Predictions of a model fitted to DFT for possibly hypothetical materials (not simulated directly):

Cu2AgAl2Ga2 (space group C2/m) | ML-DFT-r2SCAN | absorption of a small sphere in water (700 to 1350 nm): 2.79 μm²/μm³
SrRhAg2 (space group I4/mmm) | ML-DFT-r2SCAN | absorption of a small sphere in water (700 to 1350 nm): 6.50 μm²/μm³
Ho2In3SiMoPd4 (space group P-3m1) | ML-DFT-r2SCAN | absorption of a small sphere in water (700 to 1350 nm): 5.56 μm²/μm³
CuCo4Ga11 (space group P2/m) | ML-DFT-r2SCAN | absorption of a small sphere in water (700 to 1350 nm): 4.48 μm²/μm³
Sr2La7Mn2InN11 (space group P2/m) | ML-r²SCAN+rVV10 | absorption of a small sphere in water (700 to 1350 nm): 6.03 μm²/μm³
Ba3Hf2Al2Zn15Pd (space group Cm) | ML-DFT-r2SCAN | absorption of a small sphere in water (700 to 1350 nm): 4.27 μm²/μm³
Ga2RhGe2 (space group P4/mbm) | ML-DFT-r2SCAN | absorption of a small sphere in water (700 to 1350 nm): 3.70 μm²/μm³
ScCuZn4 (space group Pmma) | ML-DFT-r2SCAN | absorption of a small sphere in water (700 to 1350 nm): 4.75 μm²/μm³
GeRu2O7 (space group P-1) | ML-r²SCAN+rVV10 | absorption of a small sphere in water (700 to 1350 nm): 5.14 μm²/μm³
Zr3Si (space group Pm-3m) | ML-DFT-r2SCAN | absorption of a small sphere in water (700 to 1350 nm): 4.57 μm²/μm³
MgIr2Sn (space group Fm-3m) | ML-DFT-r2SCAN | absorption of a small sphere in water (700 to 1350 nm): 6.33 μm²/μm³
MgZrNi2 (space group P4/mmm) | ML-DFT-r2SCAN | absorption of a small sphere in water (700 to 1350 nm): 7.95 μm²/μm³